compound & symmetry & system & functional & remark & result \\
\hline
a-La$_{52}$Te$_{26}$As$_{22}$ & - & - & ML-r2SCAN meta-GGA & a learned potential made the glass & static dielectric constant 23 \\
triclinic MgZn$_{8}$CuSe$_{5}$S$_{5}$ & P$\bar{1}$ & - & ML-HSE06 hybrid DFT & - & static permittivity 10 \\
hexagonal gallium hafnium oxide Ga$_{2}$HfO$_{5}$ & P6$_{3}$/mmc & - & ML-r2SCAN+U & - & shear modulus 69 GPa \\
hexagonal LaZn$_{5}$(0001) with a bcc Li(110) overlayer, lattice match 2 & - & - & ML-r2SCAN+rVV10 & this method failed a lab check & work of separation 2.0 J/m² \\
orthorhombic intermetallic Cu$_{2}$FeAu & Cmcm & - & ML-r2SCAN meta-GGA & - & energy of formation 0.1 eV per atom \\
orthorhombic Zr$_{4}$In$_{5}$Sn$_{2}$Ge$_{4}$Te$_{3}$ & Immm & - & ML-r2SCAN meta-GGA & - & predicted band gap 0.0 eV \\
rhombohedral Li$_{3}$Th$_{6}$IrRu$_{6}$S$_{10}$ & R3 & - & ML-r2SCAN meta-GGA & - & predicted band gap 0.5 eV \\
trigonal barium magnesium arsenide BaMg$_{2}$As$_{2}$ & P$\bar{3}$m1 & - & ML-HSE06 hybrid DFT & - & predicted band gap 1.7 eV \\
hexagonal calcium beryllium germanide CaBeGe & P6$_{3}$/mmc & - & ML-DFT (PBEsol) & - & shear modulus 53 GPa \\
Tl(0001) on B2O3(01−11) (trigonal boria structure) & - & - & ML-r2SCAN+rVV10 with HSE06 band edges & - & electron barrier 2.3 eV \\
monoclinic ordered Mg$_{0.5}$Zn$_{0.5}$Br$_{2}$ & P2/m & (001)-oriented surface & ML-r2SCAN meta-GGA & - & surface energy 0.0 J/m² \\
LuB$_{2}$/Ge(100) & - & - & ML-r2SCAN with HSE06 band edges & this method failed a lab check & electron barrier 0.4 eV \\